Estimates, from a fitted model

Columns: ML-estimated volume per atom [Å³]; ML-estimated room-temperature thermal conductivity [W/(m K)]
rubidium erbium bromide Rb3Er2Br9: 35 0.61
erbium manganese aluminum germanide Er5Mn3Al3Ge4: 19.1 2.99
lithium barium indium nitride LiBaInN2: 15.8 3.88
zinc rhodium fluoride ZnRhF5: 12.2 2.69
potassium molybdenum oxide K4Mo5O17: 16.3 2.28
CuMoH8V2Li2O4: 8.5 2.23
rubidium cobalt lead fluoride RbCo2PbF9: 14.7 1.19
H7C3SCl3O: 13.1 1.26